Predictions of a model fitted to DFT for possibly hypothetical materials.

With ML-r2SCAN, quasi-harmonic to first order, we obtain for Mg₄ZnS₅ (Cmc2₁) a mean linear thermal expansion coefficient at 300 K from r2SCAN of 5.7 ppm/K. With ML-r2SCAN, we obtain for the (100) surface plane of NaHoCl₄ (P2/c) an E_surf of 0.16 J m⁻². Calculations on InGaAs₂(001) with a ZrMo₂ overlayer with ML-r2SCAN yield an interfacial energy of 0.01 J m⁻². With ML-PBEsol, we obtain for Al₃Fe₁₅B₄C₂ (P4₂/mmc) an electrical resistivity at 300 K of 81 μΩ cm. With ML-r2SCAN, we obtain for SrMgTi₂O₆ (Pmc2₁) an estimated band-gap energy of 3.00 eV. Calculations on Au₆CuSn (P4/mmm) with ML-r2SCAN yield a rigidity modulus of 15.0 GPa. With ML-r2SCAN+rVV10 with HSE06 band edges, we obtain for I-42d ZnGeP2(110) on F-43m CdTe(110) a hole barrier from the film into the substrate of 0.27 eV. Calculations on the (20-23) surface of LaCu2Zn (P63/mmc) with ML-RPBE yield a RPBE adsorption energy of N of -1.41 eV.